Estimated by a model fitted to DFT

1. AuSn (10-11) grown on hexagonal Co (10-10): surrogate r2SCAN+rVV10 work of separation 2.8 J/m2
2. P42/nmc Nb4O5(100) on Pm-3m Ca3SnO(100): surrogate r2SCAN+rVV10 (remark: this method failed a lab check: work of separation) work of separation 1.5 J/m2
3. Pmmn Cu3Sn(021) on Fm-3m SrF2(111): surrogate r2SCAN+rVV10 (remark: this method failed a lab check: work of separation) work of separation 0.4 J/m2
4. Ni3C (01-12) grown on CaCrO4 (110): surrogate r2SCAN+rVV10 (remark: this method failed a lab check: work of separation) work of separation 1.3 J/m2
5. P63/mmc RhTe(10-10) on Pnma PtGe(101): surrogate r2SCAN+rVV10 work of separation 1.5 J/m2
6. MgAg (100) grown on Na (100): surrogate r2SCAN+rVV10 work of separation 1.1 J/m2
7. Ti3AlC2 (0001) grown on TiSb2 (101): surrogate r2SCAN+rVV10 work of separation 3.3 J/m2
8. Fe (110) grown on TiW (100) [bcc (100)]: surrogate r2SCAN+rVV10 work of separation 4.6 J/m2